Estimates, from a fitted model

Columns: ML-estimated c-axis lattice constant [Å]; ML-estimated incompressibility [gigapascals]; ML-estimated heat of formation [eV atom⁻¹]; ML-estimated Debye temperature θ_D [K]
BaY2MnS5 (I4/mcm): 13.18 62 -2.10 281
Ti5RhBi2 (I4/mcm, no. 140): 5.38 104 -0.45 251
Cu8.06Pd1.2558Au0.5382Sn3.146 (P63/m, no. 176): 6.99 120 -0.15 269
HfAl1.2Cu0.8 (P63/mmc, no. 194): 6.45 128 -0.46 370
Pr2Ni2Cl (P63/mmc, no. 194): 11.93 59 -0.94 213
Cs2CuCl3.4Br0.6 (I4/mmm, no. 139): 15.51 15.8 -1.67 133
ZrNi4P2 (P42/mnm, no. 136): 3.559 195 -0.81 463
NaEuO2 (R-3m, no. 166): 14.77 90 -2.81 368
KCoV3O9 (P-6c2, no. 188): 8.64 51 -2.24 371
Na4MgC6O6N6 (P-31c, no. 163): 15.68 29.8 -1.04 352
Sm0.3Er0.7Ga2 (P6/mmm, no. 191): 5.31 77 -0.69 302
Y0.33In0.67N (P63mc, no. 186): 7.96 127 -0.66 382
BaMn2Ge2C (P4/mmm, no. 123): 6.38 82 -0.33 336
GdPPd (P63mc, no. 186): 7.03 107 -1.34 280
HoSeF (P4/nmm, no. 129): 8.77 84 -3.14 289
Ni3Al2Se2 (R-3m, no. 166): 14.67 89 -0.58 297